Neural-network predictions for real and hypothetical materials:

When Ca2MgGa3 (Pmma) is calculated with ML-r2SCAN meta-GGA, the free-carrier plasma frequency is 3.9 eV.

We ran ML-r2SCAN meta-GGA on the (103) surface of MoPt6Zn (P4/mmm) and found that its electron work function is 5.2 eV.

We ran ML-r2SCAN meta-GGA on V2W4Ta3 (P-3m1) and found that its free-carrier plasma frequency is 5.8 eV.

When amorphous Zr69Hf31 oxynitride with 41% N is calculated with ML-r²SCAN+rVV10 (remark: a learned potential made the glass), the density ρ is 7.0 g/cc.

When the LaRh2/AlAs(110) interface is calculated with ML-r2SCAN meta-GGA, the specific interfacial energy is 0.1 J/m^2.

When Ba10Na5Ag5H12Cl18 (Fm-3m) is calculated with ML-r²SCAN+rVV10, the estimated bandgap is 3.2 eV.

When RbTlGeF6 (P312) is calculated with ML-r2SCAN meta-GGA, the electron band mass is 0.9 m_e.

We ran ML-r²SCAN with HSE06 band edges on the Ti3Ga/Si(100) interface, with interfacial Al (remark: this method failed a lab check) and found that its n-type Schottky barrier is 0.3 eV.

When Zn5Cd5Se8S2 (P21/m) is calculated with ML-r2SCAN meta-GGA, the electronic part of the relative permittivity at the r²SCAN level is 6.2.

We ran ML-r2SCAN meta-GGA on Mg4ZrTiAl6B23 (Cmcm) and found that its bulk modulus K is 185 GPa.

When Cs4SnGeTe3S3 (P-1) is calculated with ML-r²SCAN+rVV10 (remark: without LO-TO splitting), the highest-frequency Γ mode without LO–TO splitting is 381 cm⁻¹.

When amorphous Si24S76 is calculated with an ML model of a learned potential, the density ρ is 1.8 g/cc.

When Li2Ti2P2S11 (101) (Pnma) (from the bulk band edges) is calculated with ML-r²SCAN+rVV10, the ionization energy is 5.8 eV.

When Sc6WSb2 (P-62m) is calculated with ML-r2SCAN meta-GGA, the free-carrier plasma frequency is 1.3 eV.

When YCuSnSSe2 (Cmcm) is calculated with ML-r²SCAN+rVV10, the effective mass (holes) is 1.1 m_e.

We ran ML-HSE06 hybrid DFT on HfTi2GeO8 (C2) and found that its estimated bandgap is 4.3 eV.